crystal & space group & system & functional & ionization energy [eV] \\
\hline
(201)-oriented BaCs2O4Si surface & #198 & from the bulk band edges & ML-HSE06 hybrid DFT & 4.42 \\